crystal; space group; case; theory; remark; result
a-SiO2/(Ge,Ce)O_x/a-HfO2 (Ge:Ce = 75:25 in the interlayer); -; -; ML-r²SCAN; "a learned potential made the glass; this method failed a lab check; the HfO2 is largely crystalline"; threshold shift -0.296 V
MgWRu2; Fm-3m; (110) surface; ML-r²SCAN; -; work function 4.51 eV
Tl3Hf on amorphous ZrO2 with 7 O/nm² between them; -; -; ML-r²SCAN; a learned potential made the glass; unrelaxed work of separation 3.42 J/m²
Sb2Se2Y3; R-3m, rhombohedral; (11-20) facet; an ML model of the study of adsorption in HSE06+D4 (starting from r2SCAN's structures); -; adsorption energy of N by HSE06+D4 -0.09 eV
BNW2; Cmcm, orthorhombic; (010) facet; ML-r²SCAN; -; adsorption energy of CO by r2SCAN -1.65 eV
C12H14ClN4O7Re; P-1; -; ML-HSE; -; predicted band gap 3.66 eV
rhenium (Re); P6_3/mmc, hexagonal; isolated Pd impurity; ML-r²SCAN; -; heat of solution from its element 0.30 eV
barium zirconate (BaZrO3); Pnma, orthorhombic; (001) facet; ML-r2SCAN+rVV10; -; surface energy 1.42 J/m2
Ba2O7Ta2; Cmc2_1, orthorhombic; -; ML-r²SCAN; -; predicted band gap 3.48 eV
P4mm PbTiO3(100) with a P6_3/mmc Zn(0001) overlayer; -; -; ML-r2SCAN+rVV10 with HSE06 band edges; this method failed a lab check; electron barrier 0.49 eV
V2Ru; I4/mmm; (105) surface; ML-r²SCAN; -; work function 4.08 eV
Al2O6W; P4_2/mnm, tetragonal; -; ML-r²SCAN; without LO-TO splitting; top optical phonon 906 cm-1
Al2Co7Y3; R-3m, rhombohedral; -; ML-r2SCAN+rVV10; -; predicted band gap 0.00 eV
Ta3OI7; P3m1; -; ML-r2SCAN+rVV10; -; mean electron mass 1.49 m_e
ML GaS supported on ZrN(100); -; -; ML-r2SCAN+rVV10 with HSE06 band edges; this method failed a lab check; electron barrier 0.43 eV
Ti2MnSn; Fm-3m; -; ML-r²SCAN; -; energy of formation -0.18 eV/atom
Ho4NiRh3; Pmmm, orthorhombic; -; ML-r²SCAN; -; shear modulus 38.8 GPa
tin (Sn); Fd-3m, cubic; isolated Ga impurity; ML-r²SCAN; -; heat of solution from its element 0.20 eV
Cr(110)/BeAl2O4(101) (olivine type); -; -; ML-r2SCAN+rVV10 with HSE06 band edges; -; electron barrier 4.01 eV
a-In37As18Te12Se33 (at.%); -; -; ML-r2SCAN+rVV10; a learned potential made the glass; formation energy -0.35 eV/atom
S2Sc4Zn; I4/mmm, tetragonal; -; ML-r²SCAN; -; bulk modulus 84 GPa
Zn(0001)/LiYF4(101) (scheelite type); -; -; ML-r2SCAN+rVV10; this method failed a lab check; work of separation 0.31 J/m²
BaSnO3/BiLuO3 heterojunction (substrate: BaSnO3(001)); -; -; an ML model of a dielectric-dependent hybrid + spin-orbit coupling; this method failed a lab check; hole barrier from the first layer into the second -1.44 eV
a-(SiO2)0.626(SrO)0.349(Al2O3)0.026; -; -; ML-r2SCAN with HSE06's shift; "a learned potential made the glass; this method failed a lab check"; predicted Tauc gap 6.23 eV
P-3m1 Ba5Ta4O15(0001) with a Fd-3m Si(111) overlayer; -; -; ML-r2SCAN+rVV10 with HSE06 band edges; -; valence offset (film less substrate) 1.02 eV
DyGeNi; P6_3mc, hexagonal; (10-10) facet; ML-r²SCAN; -; work function 2.96 eV
R-3m YOF(0001) with a Pmmn RuB2(110) overlayer; -; -; ML-r2SCAN+rVV10 with HSE06 band edges; this method failed a lab check; electron barrier 3.27 eV
FInO3Ra2; P4/nmm, tetragonal; antisite F on the O sublattice (F_O), in the growth that favours it most; ML-r2SCAN with HSE06 band edges; further charges may be stable; formation energy with Fermi level in mid gap 0.08 eV
Pm-3m BaSnO3(100) with a P2_1/m ZrSe3(001) overlayer, fit 3; -; -; ML-r2SCAN+rVV10 with HSE06 band edges; -; valence offset (film less substrate) 0.53 eV
Cs10F26Pb6Pd; P-4, tetragonal; -; ML-HSE; -; predicted band gap 3.18 eV
Al3Cr5Fe6Ni5O26; P-1, triclinic; -; ML-r2SCAN+U+rVV10; -; predicted band gap 1.77 eV
a-Si0.7Hf0.3O0.858N0.761; -; -; ML-r2SCAN+rVV10; a learned potential made the glass; density 4.95 g/cm³